Machine-learning estimates, not calculations

compound, functional, remark, work of separation [J/m²]
TaN(10-11) (P-6m2) on top of Zr(10-10), ML-r²SCAN+rVV10, -, 4.1
Mo3Si(110) on top of NaCl(110), ML-r²SCAN+rVV10, this method failed a lab check: work of separation, 1.01
Pm-3m ZrRu(100) on Pbcn BiVO4(010), ML-r²SCAN+rVV10, this method failed a lab check: work of separation, 3.45
BaGeF6(11-20) on top of InAs(110), ML-r²SCAN+rVV10, -, 0.24
Cmcm AgCuS(110) on Fd-3m C(100), ML-r²SCAN+rVV10, -, 1.33
HoMg(100) on top of CuRhO2(01-12), ML-r²SCAN+rVV10, this method failed a lab check: work of separation, 3.84
Nb5Si3(100) on top of YZn(100), ML-r²SCAN+rVV10, -, 3.21
Mo(110) on top of Ag2SiS3(10-1), ML-r²SCAN+rVV10, this method failed a lab check: work of separation, 2.76
Ba3P14(010) on top of Y6WO12(01-12), ML-r²SCAN+rVV10, -, 1.19
MgPd(111) on top of TiSe2(0001), ML-r²SCAN+rVV10, -, 1.31
YAg(100) on top of GaPO4(10-10), ML-r²SCAN+rVV10, this method failed a lab check: work of separation, 2.56
Pbcn Rh2O3(001) on Fm-3m LiCl(100), ML-r²SCAN+rVV10, -, 0.8
Ni3Si(110) on top of Pb(111), ML-r²SCAN+rVV10, -, 2.77
FeCo(110) on top of La2TiO5(001), ML-r²SCAN+rVV10, this method failed a lab check: work of separation, 1.48
R-3m Bi(01-12) on Fd-3m HfMo2(110), ML-r²SCAN+rVV10, -, 2.98
P63/mmc NiSb(10-11) on P6/mmm LaGa2(10-12), ML-r²SCAN+rVV10, -, 2.36